Values estimated by a neural network for known or invented materials (not calculations)

compound & space group & method & real relative permittivity (n² − k²) at 633 nm \\
\hline
O8Zn2Al & C2/m & ML-DFT-r2SCAN & 2 \\
Sm$_{2}$Pd$_{3}$AuAl$_{4}$ & Immm & ML-DFT-r2SCAN & -9 \\